{"formula": "RhCe3S6", "sg": "Cmc21, No. 36", "xc": "ML-r2SCAN", "estimated VBM–CBM gap [eV]": 0.00}
{"formula": "Ta2Ti", "sg": "P-3m1, No. 164", "case": "(21-30)-oriented surface", "xc": "ML-r2SCAN", "vacuum work function [eV]": 4.39}
{"formula": "CuAsTe2", "sg": "Pnma, No. 62", "case": "temperature: 300", "xc": "ML-r2SCAN+rVV10", "mean κ_lat at 300 K with no phonon–isotope scattering (r2SCAN phonon BTE) [W/mK]": 1.15}
{"formula": "C13H11Br2NO", "sg": "P-1", "xc": "ML-r2SCAN", "ε∞": 3.11}
{"formula": "Ta3B4 on AlGaSb2(001)", "xc": "ML-r2SCAN with HSE06 band edges", "remark": "this method failed a lab check", "n-type Schottky barrier [eV]": 0.50}
{"formula": "Mn3Cu3Te8", "sg": "R-3m, No. 166", "case": "(01-18)-oriented surface", "xc": "ML-r2SCAN", "specific surface energy [J/m^2]": 0.34}
{"formula": "Zn2LaAsN4", "sg": "P2, No. 3", "case": "(001)-oriented surface", "xc": "ML-r2SCAN", "valence band maximum below the vacuum level [eV]": 4.26}
{"formula": "BiO2 (100) on top of cubic ZnS (111)B, lattice match 4", "xc": "ML-r2SCAN+rVV10", "remark": "this method failed a lab check", "interface separation energy [J/m^2]": 0.95}
{"formula": "Sr2NI", "sg": "R-3m, No. 166", "case": "(0001)-oriented surface, from the bulk band edges", "xc": "ML-HSE06", "valence band maximum below the vacuum level [eV]": 6.02}
{"formula": "Au in Pt at 900 K", "xc": "ML-r2SCAN", "free energy change per solute atom on segregation from the bulk to grain boundaries [eV]": -0.14}
{"formula": "TaMoSe", "sg": "P4/nmm, No. 129", "case": "(001)-oriented surface", "xc": "ML-r2SCAN", "vacuum work function [eV]": 4.05}
{"formula": "HfZnCl6", "sg": "P-31c, No. 163", "xc": "ML-r2SCAN+rVV10", "me* [m₀]": 3.4}
{"formula": "amorphous Al64Zr22La14 oxide", "xc": "ML-r2SCAN+rVV10", "remark": "a learned potential made the glass", "density [g/cm3]": 4.31}
{"formula": "P4/mmm MnIr(112) on Cmc21 MoP2(010)", "xc": "ML-r2SCAN+rVV10", "remark": "this method failed a lab check", "interface separation energy [J/m^2]": 3.20}
{"formula": "amorphous Hf2Nb2O9 on Ge", "xc": "ML-r2SCAN with hybrid band edges", "remark": "a learned potential made the glass; this method failed a lab check", "conduction-band offset ΔEc (barrier for electrons) [eV]": 1.55}
{"formula": "Mg3Nb6O11 (0001)/BaSnO3 (100)", "xc": "ML-r2SCAN+rVV10 with HSE06 band edges", "valence-band offset (Mg3Nb6O11 minus BaSnO3) [eV]": 2.78}